# Machine-learning estimates for known or invented materials

Crystal & Space group & Functional & Infrared intensity IIR of the strongest IR-active phonon [km/mol] \\
\hline
Cd1 La4 O6 S1 & #99 & ML-r2SCAN+rVV10 and r2SCAN & 3185 \\
As2 Bi3 Cs2 Li5 Na8 & #194 & ML-r2SCAN meta-GGA & 924 \\
Ba2 Ca1 S6 Sr3 & #12 & ML-r2SCAN+rVV10 and r2SCAN & 992 \\
As3 Se6 Y1 & #11 & ML-r2SCAN+rVV10 and r2SCAN & 876 \\
BaZrSi3O9 & P-6c2 & ML-r2SCAN meta-GGA & 3462 \\
yttrium gallium garnet (Y3Ga5O12) & - & ML-GGA-PBEsol & 3576 \\
Ba6 Cl2 Ge1 O12 Ru2 & #164 & ML-r2SCAN and HSE06 & 4668 \\
Au1 Co4 Cu4 O16 Sc3 & #63 & ML-r2SCAN meta-GGA & 3203 \\
Bi1 Ir1 O6 Ta1 & #5 & ML-PBEsol+U & 2077 \\
Mg1 Mo2 O9 Te1 & #4 & ML-r2SCAN meta-GGA & 1675 \\
F6 Fe1 Fr2 K1 & #225 & ML-r2SCAN+U and HSE06 & 1234 \\
C1 Sn1 & #216 & ML-r2SCAN meta-GGA & 1274 \\
Ag1 Ba2 Na2 P4 Sb1 & #127 & ML-r2SCAN+rVV10 and r2SCAN & 1192 \\
U(PO4)Br & Cmcm & ML-r2SCAN+U and HSE06 & 2208 \\
Ag1 As1 Ca2 S4 & #42 & ML-r2SCAN meta-GGA & 623 \\
Bi1 Br3 & #162 & ML-r2SCAN+rVV10 and r2SCAN & 344 \\